Approximate values from a learned model for materials that may not exist.

[ML-r²SCAN + SOC] C16Cl10Br2F4N2 in P-1: conduction spin splitting coefficient α = 0.000 eV Å
[ML-r2SCAN] LaNi5Ga2 in Immm: absorption of a small sphere in water (700 to 1350 nm) = 3.9 μm²/μm³
[ML-r2SCAN] Mn3In2Fe2Sn3Ru10 in P1: elastic constant (C11) = 339 GPa
[ML-r2SCAN] Ti3Sc2Ru in Cmmm: interband ε2 (1.5 eV) = 27
[ML-r2SCAN] CrNbGe in Fdd2 (remark: probably metallic, and in good metals electrons carry most of the heat): minimum lattice thermal conductivity = 1.1 W/(m K)
[ML-HSE06 + SOC] junction between GaP0.25As0.75 and Al0.875In0.125P, pseudomorphic on GaAs0.25Sb0.75(001): estimated first layer's gap = 0.48 eV
[ML-r2SCAN] Ba2La4Mn3Zn6Ga12Sn3 in P4/nmm: plasmonic quality −ε1/ε2 at 633 nm = 0.1
[ML-r²SCAN shifted to the HSE06 gap] Sb4O7 in P-1: direct absorption at 589 nm = 0 per μm
[ML-r2SCAN] Nb2SrAg3O6 in P4/mmm: sunlight absorbed by an opaque piece = 60 %
[ML-r²SCAN+rVV10] FeGeS2 in P2_1/c: electron mass (along c) = 1.8 m_e
[ML-r2SCAN] MgZn2O3 in Cmc2_1: hole density of states mass = 4 m_e
[ML-r2SCAN] Zr5TaIn3Au2 in Pm-3: transverse sound speed = 2.3 km/s
[ML-r²SCAN+rVV10] La6GeTe5 in C2/m: reflectance (650 nm) = 22 %
[ML-r²SCAN shifted to the HSE06 gap] perovskite ScEuO3: onset of direct absorption at 10 per μm = 3.3 eV
[ML-r²SCAN+rVV10] BaZrSe3 in Pnma: density = 5.6 g/cm³
[ML-r2SCAN] Ta9Al3Cr8Fe16 in R-3: interband ε2 (5 eV) = 12